Estimates only: a machine-learned model predicted what each named method would give, and no value below is a calculation or measurement. Some random noise has been added.

We consider an interstitial Zr atom at an interface site in the amorphous SiO2/Ge(001) stack (remark: an idealized interface; a learned potential made the glass), for which the ML-r2SCAN bulk-to-interface transfer energy (dopant energy at the best interface site minus that in the semiconductor) is -5.65 eV.
In ML-r2SCAN, the interfacial segregation energy associated with a single Al interstitial at the Ge(001) face beneath a layer of Ti5Ge3 (remark: an idealized interface) is -3.1 eV.
In this work, the pairwise binding energy for In on the Ga sublattice next to the Ti interstitial in GaSb (remark: all defects neutral) at the ML-HSE06 level is 0.5 eV.
For the segregation energy per dopant atom of interstitial Co located at the Si(001)/amorphous Al0.6Nd0.4O1.5 boundary (remark: an idealized interface; a learned potential made the glass), ML-r2SCAN yields about -0.2 eV.
For the binding energy (neutral pair relative to its separate neutral parts, positive if bound) for ZnO containing the Ge_Zn substitutional defect and the O vacancy as nearest neighbours, the ML-HSE06 value is about 0.7 eV.
[ML-HSE06] The binding energy (neutral pair relative to its separate neutral parts, positive if bound) for the first-neighbour pair formed by Be on a host lattice site and vanadium on a host lattice site in germanium is about 0.62 eV.
